Estimates, from a fitted model

# ML-estimated band gap [eV]; ML-estimated enthalpy of formation [eV/at.]; ML-estimated room-temperature thermal conductivity [W/(m K)]; ML-estimated bulk modulus [gigapascals]; ML-estimated average atomic volume [Å³]
RbYTi2O6: 3.34, -3.3, 2.37, 134, 12.4
hexagonal CdLiNO3 (No. 174): 3.35, -1.1, 1.39, 45.0, 12.3
orthorhombic Sr2PCl (No. 33): 2.15, -1.9, 2.04, 35.1, 30
KGeB9Se15: 2.18, -0.35, 2.44, 27.6, 22
HfS5: 1.53, -0.9, 5.1, 25.0, 22
Sn2CoSr3O6: 1.85, -2.3, 1.56, 69, 16.7
In6PS5Cl: 1.52, -0.70, 1.18, 46.8, 24
Sr0.6Sb2Pb0.4O6: 3.31, -1.9, 3.31, 126, 13.3